| crystal | space group | functional | result |
|---|---|---|---|
| Ga on CdSe(10-10) | - | ML-r2SCAN | interface energy E_int 0.32 J m⁻² |
| Sc2VO4(PO4) | I-4m2 | ML-r2SCAN+rVV10 | isotopically pure average lattice thermal conductivity at 300 K (r2SCAN, BTE) 5.6 W/mK |
| Nd2TiAsS6 | P2/c | ML-r2SCAN | shear modulus μ 31.0 GPa |
| InOsAl4 | Pmma | ML-r2SCAN | compression modulus 104 GPa |